These calculated values have been blurred a little, so none is exact.

The approximate hybrid DFT (HSE06) prediction for the binding energy of the complex for Fermi energy at the conduction band edge (energy cost of separating the pair) of the V_Al–H_i center in rhombohedral perovskite AlLaO3 is about 0.37 eV.
The bulk-to-interface segregation energy ΔE_seg (GaAs bulk reference) obtained with approximate DFT (r2SCAN) for Ga- or In-site Be at the In0.5Ga0.5P-on-GaAs(001) interface (1.56×10¹⁴/cm²) is -0.03 eV.
The (0/+) thermodynamic transition level above the valence band edge for Al on Hf's site next to a vacancy of O in HfZrO4 (Pc, an ordered alloy), according to approximate DFT (r2SCAN), is 3.1 eV.
In this work, the highest transition state energy for dopant hopping for vacancy-assisted diffusion of substitutional Ga on In sites in zincblende InP (3- charge state) at the approximate hybrid DFT (HSE06) level is about 2.39 eV.
The approximate hybrid DFT (HSE06) functional places the metastable (2+/3+) thermodynamic transition level below the conduction band edge for N vacancy in beta-Si3N4 (P63/m) at about 4.67 eV.
Note that the approximate hybrid DFT (HSE06) highest transition state energy for dopant hopping for vacancy-assisted diffusion of substitutional Ta on Sn sites in rutile SnO2 (3- charge state) is 3.49 eV.
Q: What is the approximate r²SCAN+rVV10 ideal work of separation for TiN (001)/ilmenite-structured ZnTiO3 (10−14) (remark: this method failed a lab check: a work of adhesion's change between two substrates)? A: 1.49 J m-2.
According to approximate r²SCAN with HSE06 band edges, the n-type Schottky barrier height for a ScPt contact on GaN (0001) (remark: this method failed its lab check) equals about 0.32 eV.
Within the approximate DFT (r2SCAN) approximation, the migration energy (E_m) for three-dimensional transport for diffusion of interstitial Zr in diamond-cubic Si (1+ charge state, unpaired electrons: 3) (remark: If the spin changes on the way, to 1 unpaired electrons, the barrier in r2SCAN could be as low as 2.15 eV; If the spin changes on the way, to 1 unpaired electrons, the barrier in HSE06 could be as low as 2.20 eV) takes the value about 2.33 eV.
Note on Ge migration by the interstitial mechanism in CdTe (F-43m, zinc-blende, charge +2): migration energy (E_m) for three-dimensional transport with approximate DFT (r2SCAN) is about 0.5 eV.
For Al on Zr's site next to F on O's site in monoclinic ZrO2 (P21/c), approximate hybrid DFT (HSE06) gives the binding energy of the complex for (Al_Zr-F_O)^+ from Al_Zr^0 + F_O^+ (energy cost of separating the pair) as about 0.4 eV.
The short answer is that the approximate hybrid DFT (HSE06) binding energy of the complex for neutral pair from neutral constituents (energy cost of separating the pair) for the F_i–H_i center in Ge-I is about 1.9 eV.
